Values estimated by a neural network (not simulated directly)

[ML-r²SCAN] Ge1 Nb2 Ta4 in Fd-3m: modulus of elasticity in shear = 64 GPa
[ML-r2SCAN+U] Cs3 Ni5 O39 P9 Pd6 in P1: modulus of elasticity in shear = 37.1 GPa
[ML-r²SCAN] Co1 Mo1 Pt1 V1 in Pmmm: modulus of elasticity in shear = 127 GPa
[ML-r²SCAN] Co4 Si4 Ta1 Ti3 in R3m: modulus of elasticity in shear = 105 GPa
[ML-r²SCAN] C2 La1 Sc1 in P-1: modulus of elasticity in shear = 46.8 GPa
[ML-r²SCAN] Y4GaSnN in Cmcm: modulus of elasticity in shear = 48.1 GPa
[ML-r²SCAN] Cr1 Ga2 Hf6 in P-62m: modulus of elasticity in shear = 60 GPa
[ML-r2SCAN+U] Ca6 Co1 Fe1 O24 Se8 in I-4: modulus of elasticity in shear = 18.1 GPa
[ML-PBEsol] Mo1 Sn2 Ti5 in I4/mmm: modulus of elasticity in shear = 56 GPa
[ML-r2SCAN+rVV10] Bi11 Ca1 In6 Y15 in C2/m: modulus of elasticity in shear = 33.2 GPa
[ML-r²SCAN] Al3 B3 Ba4 K2 O18 Si2 in P4/m: modulus of elasticity in shear = 50 GPa
[ML-r2SCAN+rVV10] Ba2LuBiSe7 in R32: modulus of elasticity in shear = 19.7 GPa
[ML-r2SCAN+rVV10] Ce3 Cu1 O6 Ru1 Sr1 in Pm-3m: modulus of elasticity in shear = 54 GPa
[ML-r²SCAN] Al6PdPt6Rh2 in I-4m2: modulus of elasticity in shear = 82 GPa
[ML-r2SCAN+rVV10] Pd1 Te4 Y2 in C2/m: modulus of elasticity in shear = 19.3 GPa
[ML-r²SCAN] Pt3Ga2Ag in P-3m1: modulus of elasticity in shear = 32.1 GPa
[ML-r²SCAN] Cd1 Se3 Sr2 in Cmc2_1: modulus of elasticity in shear = 12.9 GPa
[ML-r²SCAN] Ga1 In2 Sc9 in P4/mmm: modulus of elasticity in shear = 43.9 GPa
[ML-PBEsol] Al6 Ca1 Fe2 La6 Y1 in P4/mmm: modulus of elasticity in shear = 30.0 GPa
[ML-r²SCAN] In1 Li1 Mg2 S4 in P4/mmm: modulus of elasticity in shear = 48.3 GPa
[ML-r²SCAN] Cu1 K1 O8 S2 in P-1: modulus of elasticity in shear = 19.6 GPa
[ML-r²SCAN] Ga5 Ge5 Sc2 in Cmcm: modulus of elasticity in shear = 35.7 GPa
[ML-r²SCAN] Ca5La15Y4Ge16 in Immm: modulus of elasticity in shear = 33.4 GPa
[ML-PBEsol] In6 Si3 Zr4 in P4mm: modulus of elasticity in shear = 55 GPa
[ML-r²SCAN] Ge7 O16 Ti1 in P1: modulus of elasticity in shear = 19.2 GPa
[ML-r²SCAN] O4 Pt1 Rh1 in P2/m: modulus of elasticity in shear = 101 GPa
[ML-r²SCAN] Sc6Co16Si7 in Cmm2: modulus of elasticity in shear = 89 GPa
[ML-r²SCAN] Y4Te3Ir16O3 in P63/mmc: modulus of elasticity in shear = 86 GPa
[ML-r²SCAN] Mo2 Pd9 Sc1 in P4/mmm: modulus of elasticity in shear = 83 GPa
[ML-r²SCAN] Au2 O8 Sc1 Ti7 in C2: modulus of elasticity in shear = 78 GPa
[ML-r²SCAN] Au5 Y6 in Immm: modulus of elasticity in shear = 28.9 GPa
[ML-r²SCAN] Zr2InAl in P4/mmm: modulus of elasticity in shear = 56 GPa